Machine-learning estimates, not calculations

BN (F-43m), Ga on N's site next to interstitial Ni | estimated HSE06 | association energy for neutral pair from neutral constituents (isolated defects minus complex): 2.84 eV
ordered Hf0.5Zr0.5O2 (Pc), Re(Zr)–V(Zr) pair, ordered alloy structure | ML-HSE06 | association energy for Re(Zr)′′′ + V(Zr)′′′′ -> (Re(Zr)-V(Zr))′′′′′′′ (isolated defects minus complex): -1.24 eV
diamond cubic Si (Fd-3m), Mn on Si's site next to Te on Si's site | ML-predicted HSE06 | association energy for neutral pair from neutral constituents (isolated defects minus complex): 1.36 eV
zinc-blende SiGe (F-43m), Li on Si's site next to interstitial K, an ordered alloy | ML-estimated HSE06 | association energy for Li(Si)′ + K(i)^{•} -> (Li(Si)-K(i))^{×} (isolated defects minus complex): 0.79 eV
monoclinic hafnia (P21/c), Lu(Hf)–P(Hf) pair | ML-HSE06 | association energy for Lu(Hf)^{×} + P(Hf)^{•} -> (Lu(Hf)-P(Hf))^{•} (isolated defects minus complex): 0.61 eV
zinc-blende GaAs (F-43m), Nb on Ga's site next to Zn on Ga's site | surrogate HSE06 | association energy for Nb(Ga)^{×} + Zn(Ga)′ -> (Nb(Ga)-Zn(Ga))′ (isolated defects minus complex): 0.05 eV
C (Fd-3m), In on C's site next to N on C's site | ML-estimated HSE06 | association energy for Fermi energy at the valence band edge (isolated defects minus complex): 2.01 eV
zircon-type ZrSiO4, Re(Si)–Y(Zr) pair | surrogate HSE06 | association energy for neutral pair from neutral constituents (isolated defects minus complex): 4.46 eV
MgO (Fm-3m), P on Mg's site next to Sr on Mg's site | ML-HSE06 | association energy for P(Mg)^{•••} + Sr(Mg)^{×} -> (P(Mg)-Sr(Mg))^{•••} (isolated defects minus complex): 0.4 eV
aluminum nitride, Fe(Al)–Ge(Al) pair | ML-estimated HSE06 | association energy for neutral pair from neutral constituents (isolated defects minus complex): 2.46 eV
gallium nitride, Be(Ga)–Ga(i) pair | estimated HSE06 | association energy for Fermi energy at the conduction band edge (isolated defects minus complex): 2.3 eV
sapphire (aluminum oxide), Cd(Al)–Sb(Al) pair | estimated HSE06 | association energy for Cd(Al)^{×} + Sb(Al)^{••} -> (Cd(Al)-Sb(Al))^{••} (isolated defects minus complex): 0.22 eV
rhombohedral LAO (R-3c), Ba(La)–Be(La) pair | estimated HSE06 | association energy for Ba(La)′ + Be(La)^{×} -> (Ba(La)-Be(La))′ (isolated defects minus complex): 0.46 eV
4H-silicon carbide, V(Si)–Li(i) pair | ML-predicted HSE06 | association energy for V(Si)′′′′ + Li(i)^{•} -> (V(Si)-Li(i))′′′ (isolated defects minus complex): 4.67 eV
CuAu-I ordered In0.5Ga0.5As (P-4m2), Lu(Ga)–Re(In) pair, ordered alloy structure | surrogate HSE06 | association energy for Fermi energy at the conduction band edge (isolated defects minus complex): 0.17 eV
indium phosphide, Ni(In)–Y(In) pair | ML-estimated HSE06 | association energy for Ni(In)′ + Y(In)^{×} -> (Ni(In)-Y(In))′ (isolated defects minus complex): 0.06 eV
hexagonal lanthana, F(O)–N(i) pair | ML-predicted HSE06 | association energy for F(O)^{•} + N(i)^{•••} -> (F(O)-N(i))^{••••} (isolated defects minus complex): -0.17 eV
fluorite cerium dioxide, Cd(Ce)–Sc(Ce) pair | surrogate HSE06 | association energy for Cd(Ce)′′ + Sc(Ce)′ -> (Cd(Ce)-Sc(Ce))′′′ (isolated defects minus complex): 0.06 eV
β-silicon nitride, C(i)–Na(i) pair | estimated HSE06 | association energy for Fermi energy at the conduction band edge (isolated defects minus complex): 0.7 eV
germanium, Mg(Ge)–Sn(Ge) pair | surrogate HSE06 | association energy for neutral pair from neutral constituents (isolated defects minus complex): -0.1 eV
bixbyite indium(III) oxide (Ia-3), F(O)–N(i) pair | ML-estimated HSE06 | association energy for neutral pair from neutral constituents (isolated defects minus complex): 1.25 eV
monoclinic zirconium dioxide (P21/c), Ti(Zr)–Cu(i) pair | surrogate HSE06 | association energy for Ti(Zr)^{×} + Cu(i)^{••} -> (Ti(Zr)-Cu(i))^{••} (isolated defects minus complex): 0.38 eV
beta-Ga2O3 (C2/m), Se on O's site next to interstitial H | ML-predicted HSE06 | association energy for Se(O)^{••} + H(i)^{•} -> (Se(O)-H(i))^{•••} (isolated defects minus complex): -0.56 eV
α-quartz germania, S(O)–Na(i) pair | ML-predicted HSE06 | association energy for S(O)^{×} + Na(i)^{×} -> (S(O)-Na(i))^{×} (isolated defects minus complex): 0.3 eV